Estimated by a model fitted to DFT

Compound, Symmetry, System, Theory, Remark, Result
wurtzite GaN, -, C_Ga-Ca_Ga complex, ML-HSE06, shallow levels aren't counted, transition level above valence band (+1/0) 0.83 eV
θ-Al2O3, -, As substituting for O and the Si-on-O substitution side by side, surrogate HSE06, shallow levels aren't counted, thermodynamic charge transition level (0/-1) from the valence band 3.86 eV
beta-Si3N4, P63/m, As on N's site next to interstitial Li, ML-predicted HSE06, shallow levels aren't counted, +1/-1 charge-state transition energy above the VBM 4.3 eV
baddeleyite-type HfO2, -, Se_O-V_O pair, ML-estimated HSE06, shallow levels aren't counted, E(+2/+1) − E_VBM 4.07 eV